A fitted model's guesses for real and hypothetical materials (not first-principles results).

When a tetragonal MoSi2 (001) contact to monoclinic Ta2O5 (110) is calculated with ML-r2SCAN+rVV10 with HSE06 band edges (remark: this method failed a lab check), the electron Schottky barrier is 1.02 eV.
When AgNbS3 (space group P-1) is calculated with ML-DFT-HSE06, the predicted bandgap is 0.47 eV.
When the cuprite Cu2O (111)/anti-Ruddlesden-Popper Ca4P2O (001) heterojunction is calculated with ML-r2SCAN+rVV10 with HSE06 band edges, the VBM of Cu2O relative to Ca4P2O is -0.25 eV.
When a CdMgSe (Cd fraction 0.75)/In0.4375Al0.4375Ga0.125As0.375P0.125Sb0.5 heterostructure on a (001) MgS0.25Te0.75 substrate is calculated with ML-HSE06 + spin-orbit coupling (remark: this method failed a lab check), the VBM of Cd0.75Mg0.25Se relative to In0.4375Al0.4375Ga0.125As0.375P0.125Sb0.5 is -1.19 eV.
When Nd2MgHfO6 (space group No. 14) is calculated with ML-DFT-r2SCAN, the static dielectric constant ε0 is 21.4.
When Sc6Al2N(111) (space group No. 225) is calculated with ML-DFT-r2SCAN, the surface energy γ is 1.34 J/m².
When Cr2ZnGe (space group No. 198) is calculated with ML-DFT-r2SCAN, the predicted bandgap is 0.00 eV.
We ran ML-RPBE on Ti2W2AlC3(10-11) (space group No. 155) and found that its nitrogen adsorption energy calculated with the RPBE functional is -1.33 eV.
We ran ML-DFT-r2SCAN on LaMgPt(10-10) (space group No. 189) and found that its surface energy γ is 1.03 J/m².
We ran ML-DFT-r2SCAN on Zr10Al2CuAu7 (space group No. 123) and found that its plasma frequency ωp is 4.05 eV.
When HfCo2 on CdSe(10-10) is calculated with ML-DFT-r2SCAN, the interfacial energy per unit area (γ_int) is 0.61 J/m².
When Ag5(BF4)F4 (space group No. 82) is calculated with ML-DFT-r2SCAN, the predicted bandgap is 1.04 eV.